Output of a DFT surrogate for possibly hypothetical materials

ML-r2SCAN with HSE06 band edges run on GaN(0001) covered by PtCoO2 (remark: this method failed a lab check) finished: n-type SBH = 0.6 eV
ML-r2SCAN with HSE06 band edges run on H-terminated diamond(100) covered by Ni4B3 (remark: this method failed a lab check) finished: n-type SBH = 4.9 eV
ML-r2SCAN with HSE06 band edges run on Si(100) covered by VGe2, with interfacial As (remark: this method failed a lab check) finished: n-type SBH = 0.4 eV
ML-r2SCAN with HSE06 band edges run on 4H-SiC(000-1) covered by BaSi (remark: this method failed a lab check) finished: n-type SBH = 2.0 eV
ML-r2SCAN with HSE06 band edges run on α-Ga2O3(0001) covered by PtAl2 (remark: this method failed a lab check) finished: n-type SBH = 0.1 eV
ML-r2SCAN with HSE06 band edges run on Ir2Si on β-Ga2O3(100) (remark: this method failed a lab check) finished: n-type SBH = 0.5 eV
ML-r2SCAN with HSE06 band edges run on O-terminated diamond(100) covered by TiIr3 (remark: this method failed a lab check) finished: n-type SBH = 3.3 eV
ML-r2SCAN with HSE06 band edges run on AlSb(001) covered by VPt3 (remark: this method failed a lab check) finished: n-type SBH = 1.1 eV
ML-r2SCAN with HSE06 band edges run on Cd2SeTe(110) covered by LaH2 (remark: this method failed a lab check) finished: n-type SBH = -0.4 eV
ML-r2SCAN with HSE06 band edges run on Ti2Pd3 on BAs(001) (remark: this method failed a lab check) finished: n-type SBH = 1.2 eV
ML-r2SCAN with HSE06 band edges run on Ge(100) covered by ScCu (remark: this method failed a lab check) finished: n-type SBH = 0.2 eV
ML-r2SCAN with HSE06 band edges run on GaP(100) covered by AuIn2 (remark: this method failed a lab check) finished: n-type SBH = 1.4 eV